Mn3Al6Ga4Mo9C8 (P3m1) | ML-r²SCAN | plasma frequency: 2.78 eV
AgZn2Ga3 (Fddd) | ML-r²SCAN | plasma frequency: 7.46 eV
La2Pd6AlZr (R-3m) | ML-r²SCAN | plasma frequency: 2.94 eV
Ca4RhCuZn2 (P-6m2) | ML-r²SCAN | plasma frequency: 3.95 eV
Ni2Rh3Zn (P4/mmm) | ML-r²SCAN | plasma frequency: 5.64 eV
Nb4Mo3Pt (Pmmm) | ML-r²SCAN | plasma frequency: 4.64 eV
Sr13La21Ga7Si21Ge (Pmm2) | ML-r²SCAN | plasma frequency: 1.29 eV
Ti2CoAl9 (P6_3cm) | ML-r²SCAN | plasma frequency: 2.57 eV
HfRu7 (Fm-3m) | ML-r²SCAN | plasma frequency: 7.33 eV
CoNiB (Fmmm) | ML-r2SCAN+rVV10, from the Fermi surface | mean plasma frequency: 3.31 eV
SrFe2Al3 (Cmcm) | ML-r²SCAN | plasma frequency: 1.89 eV
BaCoGe (Cmcm) | ML-r²SCAN | plasma frequency: 2.09 eV
Ca8NiPd6Ru (P1) | ML-r²SCAN | plasma frequency: 2.54 eV
BaSrCa4Ga6Rh6 (Immm) | ML-r²SCAN | plasma frequency: 2.97 eV
La4Bi2TeSe (P2/m) | ML-r2SCAN+rVV10 | plasma frequency: 3.33 eV
CuTe3 (R-3m) | ML-r2SCAN+rVV10 | plasma frequency: 7.19 eV
TaPd9Ge2 (P4/mmm) | ML-r²SCAN | plasma frequency: 2.62 eV
Zr5Sc5Cr2 (F-43m) | ML-r²SCAN | plasma frequency: 1.45 eV
Y3Al3Sn4Au4 (C2/m) | ML-r²SCAN | plasma frequency: 3.19 eV
La3Ni2Ge2N3 (I4/mmm) | ML-r²SCAN | plasma frequency: 3.37 eV
Y3Au2 (I4/mmm) | ML-r²SCAN | plasma frequency: 3.55 eV
Ta9Ti2InW3 (I4/mmm) | ML-r²SCAN | plasma frequency: 3.79 eV
Sr2Mg3Cr6Sn6Pd3 (R-3m) | ML-r²SCAN | plasma frequency: 2.17 eV
BaSc9Zn3 (C2/m) | ML-r²SCAN | plasma frequency: 1.48 eV
Sc4Sn28Au7Se8S16 (P2/m) | ML-r2SCAN+rVV10 | plasma frequency: 2.07 eV
Sc3Au2Sb (P-3m1) | ML-r²SCAN | plasma frequency: 2.85 eV
CaTbMg4Zn32Ga3 (R-3m) | ML-r²SCAN | plasma frequency: 4.57 eV
ScZr3 (P6_3/mmc) | ML-r2SCAN, from the Fermi surface | mean plasma frequency: 3.15 eV
La2CuInAl6 (P4mm) | ML-r²SCAN | plasma frequency: 2.76 eV
CaBe2Ge2-type LaPt2Ge2 | ML-r²SCAN | plasma frequency: 4.51 eV
Cu15Se8 (Pmn21) | ML-r²SCAN | plasma frequency: 1.51 eV
Ca3Nb6Fe18As16 (P4/mmm) | ML-r2SCAN+rVV10 | plasma frequency: 1.61 eV